About these data: all values are estimated by a machine-learned model of the named method and are neither calculated nor measured. Some random noise has been added.

Applied to Pd(111) on HfO2(101) (tetragonal zirconia structure) with a sheet density of 4.5e14 Zr atoms per cm² trapped beneath the film (remark: not checked against measurements), surrogate r2SCAN gives the work of separation after relaxation as 1.1 J/m2.
For reference, the surrogate HSE06 defect binding energy (pair and separate parts all uncharged, positive means bound) for a single Hf atom replacing Ge in the first coordination shell of Pd substituting for Ge in germanium is 0.78 eV.
According to surrogate r2SCAN, the segregation energy (energy change on moving the dopant from inside the semiconductor to its most stable interface site) for interstitial S in the interfacial region of Fe3Si/Si(111) (remark: an idealized interface) equals -2.2 eV.
With exchange and correlation described by surrogate r2SCAN, the bulk-to-interface transfer energy (dopant energy at the best interface site minus that in the semiconductor) for Mg on a host lattice site at the interface that SiGe(110) forms with Ru2Si (remark: an idealized interface) is -2.3 eV.
Property: pair binding energy (neutral charge states, negative if unbound); system: C on the P sublattice as a nearest neighbour of a single Te atom replacing P in zinc-blende InP; surrogate HSE06 value: 1.6 eV.
Surrogate r2SCAN predicts the segregation energy (negative when the best interface site is more stable than a site inside the semiconductor) for an interface between NbC and SiGe(110) containing substitutional Al on the Si site (remark: an idealized interface) to be -0.5 eV.
Evaluating the interfacial work of separation (both surfaces relaxed, impurity retained by the one that binds it more strongly) for WC-ended ζ-Fe2N-type W2C(110) covered first with an amount of S equivalent to 1/2 ML and then with Ca(001) (remark: not checked against measurements) with surrogate r2SCAN gives 2.1 J/m².
Within surrogate HSE06, the neutral-pair binding energy (positive when the pair is more stable than its separate neutral parts) for a pair of adjacent defects in ZrSiO4 comprising the Au_Zr substitutional defect and substitutional Sb on the O site comes to 5.9 eV.
For an interstitial C atom next to one Ta atom in place of a host Sr atom in SrTiO3, the surrogate HSE06 neutral-state binding energy is 4.1 eV.
With surrogate r2SCAN, the work of separation (relaxed, with the impurity staying on whichever surface gives the lower energy) for AgMg(110) on LaScO3(100) (orthorhombic perovskite structure) with Cl at 0.42 monolayer coverage trapped beneath the film (remark: not checked against measurements) is about 1.0 J/m².
